Wherever a method is named below, the value is a machine-learned estimate of what it would give, not a calculation or measurement. Some random noise has been added.

The ML-estimated r²SCAN result for the segregation energy (negative when the best interface site is more stable than a site inside the semiconductor) of one sulfur atom in place of a host Si atom at the interface of Si (110) with an overlayer of HfN (remark: an idealized interface) is about -2.8 eV.
Note on an interface between Pt2Si (ThH2 type) and Si (111) containing a single cobalt interstitial (remark: an idealized interface): bulk-to-interface segregation energy with ML-estimated r²SCAN is -1.4 eV.
The ML-estimated r²SCAN number for the interface segregation energy (lowest-energy interface site minus semiconductor bulk site) of an extra silver atom between lattice sites at the interface of Si (110) with an overlayer of Cd (remark: an idealized interface) is -2.23 eV.
The table lists the ML-estimated r²SCAN minimum segregation energy (interface minus semiconductor interior, at the most favourable site) for carbon on a host lattice site at the buried interface of Al-covered Ge (111) (remark: an idealized interface) as about -2.01 eV.
The short answer is that the ML-estimated r²SCAN minimum segregation energy (interface minus semiconductor interior, at the most favourable site) for scandium at an interstitial site at the interface between ZrSi2 and Ge (100) (remark: an idealized interface) is -2.1 eV.
The ML-estimated r²SCAN dopant segregation energy (positive if the dopant prefers the semiconductor interior to every interface site) for the B_Si substitutional defect at the buried interface of CaSi-covered Si (110) (remark: an idealized interface) is -1.2 eV.
Turning to magnesium occupying one Si site at the plane of contact between Sc and Si (100) (remark: an idealized interface), the ML-estimated r²SCAN interface segregation energy (referenced to the dopant inside the semiconductor, negative if the best interface site attracts it) amounts to about -2.95 eV.
As for the Ru_i defect at the buried interface of a-Ga0.7La0.3O1.5-covered Si (100) (remark: an idealized interface; a learned potential made the glass), the best-site segregation energy (interface minus semiconductor interior) with ML-estimated r²SCAN comes out at -0.2 eV.
Modelling phosphorus occupying one Si site at the V3Si/Si (110) interface (remark: an idealized interface) with ML-estimated r²SCAN, one finds that the segregation energy (dopant energy at the best interface site minus that inside the semiconductor) is -0.7 eV.
ML-estimated r²SCAN puts the segregation energy (energy change on moving the dopant from inside the semiconductor to its most stable interface site) for one ruthenium atom in an interstitial position at the interface between a-AlO1.29N0.14 and Si (100) (remark: an idealized interface; a learned potential made the glass) at about -0.1 eV.
This section concerns the S_i defect at the boundary between SiGe (100) and a film of a-Dy2O3 (remark: an idealized interface; a learned potential made the glass), whose interfacial segregation energy (energy at the preferred interface site, taking the semiconductor interior as zero) in ML-estimated r²SCAN is -2.5 eV.
The predicted interfacial dopant segregation energy for the Al_Si substitutional defect at the buried interface of NbH2-covered Si (110) (remark: an idealized interface), using ML-estimated r²SCAN, is -1.3 eV.
